Surrogate-model predictions

Calculations on Pd on Si's site next to interstitial Mn in silicon with surrogate HSE06 yield a binding energy (positive if they attract) (Pd_Si(0) + Mn_i(+1) → Pd_Si–Mn_i(+1)) of 1.29 eV.
With estimated HSE06, we obtain for Y on Ga's site next to a vacancy of Ga in hexagonal GaN a defect-pair binding energy for Y_Ga(0) + v_Ga(+1) → Y_Ga–v_Ga(+1) of 0.46 eV.
With estimated HSE06, we obtain for C on Hf's site next to interstitial Cu in monoclinic HfO2 (P21/c) a binding energy of the neutral pair of 2.96 eV.
Calculations on an extra, interstitial manganese atom beside a Cu_i interstitial in rock-salt MgO with ML-predicted HSE06 (remark: shallow levels aren't counted) yield an energy of the +5/+4 transition above the valence band top of 1.09 eV.